Machine-learning estimates for real and hypothetical materials (not first-principles results)

With ML-r²SCAN with HSE06 band edges, we obtain for Mg vacancy in MgVO3 (R-3) (remark: further charges may be stable) an acceptor level (0/-) below E_c of 2.05 eV.